The (100) surface of CaNb2O4 (C2/m) was studied in ML-r²SCAN, where its VBM depth below vacuum equals 2.08 eV.
a-Sr0.64Pb0.36O0.48N0.35 was studied in ML-r²SCAN+rVV10 (remark: a learned potential made the glass), where its formation energy per atom equals -1.62 eV/atom.
The (001) surface plane of monoclinic ordered Cd0.5Mg0.5As2 (No. 9) was studied in ML-r²SCAN, where its specific surface energy equals 0.50 J m⁻².
tetragonal ordered Ta0.5Nb2.5Mn2 (No. 123) was studied in ML-r²SCAN, where its plasma energy ħω_p equals 4.70 eV.